crystalline Ni3Ta on amorphous ZrO2 with 4.5 O/nm² between them
functional: ML-r2SCAN meta-GGA
remark: a learned potential made the glass; this method failed a lab check
effective work function (EWF): 4.25 eV

Nb₃Ti gate on amorphous HfO₂
functional: ML-r2SCAN meta-GGA
remark: a learned potential made the glass; this method failed a lab check
effective work function (EWF): 3.69 eV

Bi₃W gate on amorphous Al₂O₃
functional: ML-r2SCAN meta-GGA
remark: a learned potential made the glass; this method failed a lab check
effective work function (EWF): 4.33 eV

PbTc on amorphous ZrO2 with 7 O/nm² between them
functional: ML-r2SCAN meta-GGA
remark: a learned potential made the glass; this method failed a lab check
effective work function (EWF): 4.70 eV

Fe₃Ca gate on amorphous Al₂O₃
functional: ML-r2SCAN meta-GGA
remark: a learned potential made the glass; this method failed a lab check
effective work function (EWF): 3.34 eV

LuRe on amorphous Al2O3
functional: ML-r2SCAN meta-GGA
remark: a learned potential made the glass; this method failed a lab check
effective work function (EWF): 3.40 eV

PtAl gate on amorphous Al₂O₃
functional: ML-r2SCAN meta-GGA
remark: a learned potential made the glass; this method failed a lab check
effective work function (EWF): 4.29 eV

crystalline TiV gate on amorphous SiO₂
functional: ML-r2SCAN meta-GGA
remark: a learned potential made the glass; this method failed a lab check
effective work function (EWF): 3.71 eV

crystalline Hf₃TaN₄ gate on amorphous ZrO₂
functional: ML-r2SCAN meta-GGA
remark: a learned potential made the glass; this method failed a lab check
effective work function (EWF): 4.08 eV

HfTi gate on amorphous SiO₂
functional: ML-r2SCAN meta-GGA
remark: a learned potential made the glass; this method failed a lab check
effective work function (EWF): 3.70 eV

Sc₃Sr gate on amorphous HfO₂, interfacial oxygen 2 nm⁻²
functional: ML-r2SCAN meta-GGA
remark: a learned potential made the glass; this method failed a lab check
effective work function (EWF): 3.27 eV

Pt₃Ag gate on amorphous ZrO₂
functional: ML-r2SCAN meta-GGA
remark: a learned potential made the glass; this method failed a lab check
effective work function (EWF): 4.76 eV

LaTi gate on amorphous HfSiO₄
functional: ML-r2SCAN meta-GGA
remark: a learned potential made the glass; this method failed a lab check
effective work function (EWF): 3.67 eV

largely disordered HfRu gate on amorphous Al₂O₃
functional: ML-r2SCAN meta-GGA
remark: a learned potential made the glass; this method failed a lab check
effective work function (EWF): 3.82 eV

Ir₃Au gate on amorphous HfSiO₄, interfacial oxygen 7 nm⁻²
functional: ML-r2SCAN meta-GGA
remark: a learned potential made the glass; this method failed a lab check
effective work function (EWF): 6.30 eV

Al gate on amorphous SiO₂
functional: ML-r2SCAN meta-GGA
remark: a learned potential made the glass; this method failed a lab check
effective work function (EWF): 3.93 eV

Ti3La on amorphous ZrO2 with 2 O/nm² between them
functional: ML-r2SCAN meta-GGA
remark: a learned potential made the glass; this method failed a lab check
effective work function (EWF): 3.52 eV

Pd₃W gate on amorphous SiO₂
functional: ML-r2SCAN meta-GGA
remark: a learned potential made the glass; this method failed a lab check
effective work function (EWF): 4.47 eV

crystalline NbTaC₂ gate on amorphous ZrO₂, interfacial oxygen 7 nm⁻²
functional: ML-r2SCAN meta-GGA
remark: a learned potential made the glass; this method failed a lab check
effective work function (EWF): 3.94 eV

AlIr gate on amorphous SiO₂
functional: ML-r2SCAN meta-GGA
remark: a learned potential made the glass; this method failed a lab check
effective work function (EWF): 4.14 eV

largely disordered Ca3Ir on amorphous Al2O3 with 2 O/nm² between them
functional: ML-r2SCAN meta-GGA
remark: a learned potential made the glass; this method failed a lab check
effective work function (EWF): 3.14 eV

Zr₃Y gate on amorphous HfSiO₄
functional: ML-r2SCAN meta-GGA
remark: a learned potential made the glass; this method failed a lab check
effective work function (EWF): 3.75 eV

crystalline IrNb gate on amorphous Al₂O₃
functional: ML-r2SCAN meta-GGA
remark: a learned potential made the glass; this method failed a lab check
effective work function (EWF): 4.39 eV

Au₃Ba gate on amorphous Al₂O₃
functional: ML-r2SCAN meta-GGA
remark: a learned potential made the glass; this method failed a lab check
effective work function (EWF): 3.46 eV